Compound, Symmetry, Functional, Real refractive index (589 nm)
La₃Ta₃H₁₈S₂₆N₂, P2₁, ML-r²SCAN+rVV10 shifted to the HSE06 gap, 2.31
K₂SnUO₆, Fm3̄m, ML-r²SCAN shifted to the HSE06 gap with spin–orbit coupling, 2.04
Cs₃TlPu₂S₆, R3̄m, ML-r²SCAN+rVV10 shifted to the HSE06 gap, 2.42
RaGa₉TcF₃₀, R3̄m, ML-r²SCAN shifted to the HSE06 gap, 1.51
SrIn₂Te₂Se₂, P2₁/c, ML-r²SCAN+rVV10 shifted to the HSE06 gap, 3.04
LaVO₄, I4̄, ML-r²SCAN shifted to the HSE06 gap, 2.08
Sr₁₀Al₂ClF₂₅, Fd3̄m, ML-r²SCAN shifted to the HSE06 gap, 1.48
BaMgB₄C₂O₁₂, P1, ML-r²SCAN shifted to the HSE06 gap, 1.62
LaTcZnH₆, F4̄3m, ML-r²SCAN shifted to the HSE06 gap, 3.06
CsGaSnTe₄, P4/nbm, ML-r²SCAN+rVV10 shifted to the HSE06 gap, 3.33
Li2BaAs2O7, C2/c, ML-r²SCAN shifted to the HSE06 gap, 1.68
C₁₄H₂₈N₂O₄, P1̄, ML-r²SCAN shifted to the HSE06 gap, 1.59
KCaCdI5, Pm, ML-r²SCAN+rVV10 shifted to the HSE06 gap, 1.97
K₄TiF₇, Imm2, ML-r²SCAN+U shifted to the HSE06 gap, 1.41
LuAgSnSe3, Cmcm, ML-r²SCAN shifted to the HSE06 gap, 4.04
LiMg₂Hg₃As₁₇, Imm2, ML-r²SCAN shifted to the HSE06 gap, 4.48